According to ML-PBEsol, the (001) HfN2Sr surface (space group P4/nmm) has an ionization potential of 2.58 eV. At the ML-r2SCAN+rVV10 level, the (001) O2ScTl surface (space group Pmmn) shows an ionization potential of 4.73 eV. At the ML-r2SCAN+rVV10 level, the (10-1) surface of TlO(OH) (space group P21/c) shows an ionization potential of 6.70 eV. At the ML-r²SCAN level, the (10-1) AlBiTe3 surface (space group P2_1/m) shows an ionization potential of 5.23 eV. According to ML-r²SCAN, the (01-1) surface of Cd2FeV3O11 (space group P-1) has an ionization potential of 7.11 eV. At the ML-r2SCAN+U level, the (210) surface plane of AlF3 (aluminium fluoride) (space group P2_1/m) shows an ionization potential of 10.12 eV. At the ML-r²SCAN level, the (01-12) surface plane of KGaS2 (potassium thiogallate) (space group R-3c) shows an ionization potential of 5.17 eV. At the ML-r2SCAN+rVV10 level, the (010) C9H4MnN2O4 surface (space group P2_1/c) shows an ionization potential of 4.75 eV. According to ML-r2SCAN+rVV10, the (001) BaN3NbSn surface (space group P2_1/c) has an ionization potential of 3.55 eV. At the ML-r²SCAN level, the (11-20) Rb3Se5Tc surface (space group P-3) shows an ionization potential of 3.83 eV. At the ML-PBEsol level, the (10-14) MgN2Ti surface (space group R-3m) shows an ionization potential of 4.23 eV. At the ML-r²SCAN level, the (001) surface of KNa3Li12Ti4O16 (space group I4/m) shows an ionization potential of 4.73 eV. According to ML-r²SCAN, the (110) Ca3Fe4O9 surface (space group Cmm2) has an ionization potential of 4.80 eV. At the ML-r²SCAN level, the (100) CaHfK2O4 surface (space group I-4) shows an ionization potential of 4.19 eV. At the ML-r2SCAN+rVV10 level, the (11-20) surface of W18ReS35 (space group P3m1) shows an ionization potential of 5.05 eV. According to ML-r²SCAN, the (20-21) surface plane of YPO4 (yttrium orthophosphate) (space group P-62m) has an ionization potential of 7.22 eV.